Estimated by a model fitted to DFT

Crystal  Symmetry  System  Functional  Result
diamond-cubic Ge  -  Mg at a Ge site next to P in place of one Ge atom  ML-predicted HSE06  energy gain upon Mg_Ge(-2) + P_Ge(+1) → Mg_Ge–P_Ge(-1) 1.09 eV
zinc-blende ZnTe  -  Cu atom at an interstitial site beside Mg on the Zn site  surrogate HSE06  complex binding energy with E_F at mid-gap 0.15 eV
bulk hexagonal BN  -  Ga in place of one B atom paired with a Si_B substitution  ML-HSE06  fixed-charge binding energy (q = 0) 0.27 eV
HfZrO4  Pc  single Fe interstitial with Ba occupying one Hf site as its nearest neighbour, an ordered alloy  ML-HSE06  energy lowering upon pairing, Ba_Hf(-2) + Fe_i(+3) → Ba_Hf–Fe_i(+1) 1.5 eV
zinc-blende GaSb  -  nearest-neighbor pair of a F interstitial and a Li atom occupying a Ga site  ML-HSE06  binding energy with the Fermi level at the conduction band's bottom -0.17 eV
quartz (SiO2)  P3221  F_i defect with Ba substituting for Si as its nearest neighbour  surrogate HSE06  fixed-charge binding energy (q = 0) 2.43 eV
θ-Al2O3  -  one Na atom in place of a host Al atom in the first coordination shell of the La-on-Al substitution  ML-estimated HSE06  binding energy, neutral complex from neutral partners 0.79 eV
monoclinic Ga2O3  -  Sr on Ga's site next to interstitial Co  surrogate HSE06  binding energy (positive if they attract) (Sr_Ga(0) + Co_i(+2) → Sr_Ga–Co_i(+2)) 0.43 eV
rutile TiO2  -  B on the Ti site paired with S at an O site  ML-estimated HSE06  binding energy (positive if they attract) (B_Ti(-1) + S_O(0) → B_Ti–S_O(-1)) 0.95 eV
C  Fd-3m  interstitial O next to interstitial vanadium (V, which isn't a vacancy)  ML-estimated HSE06  E_bind ((O_i–vanadium_i)^{••} formed from O_i^{×} + vanadium_i^{••}, energy cost of separating the pair) 1.77 eV
Si2N2O  Cmc21  Hf occupying one Si site and substitutional O on the N site side by side  ML-estimated HSE06  stabilization energy of the pair in Hf_Si(0) + O_N(-1) → Hf_Si–O_N(-1) 1.36 eV
zinc-blende InP  -  W atom occupying an In site paired with a K atom at an interstitial site  ML-HSE06  binding energy associated with W_In(0) + K_i(+1) + e⁻ → W_In–K_i(0) 0.27 eV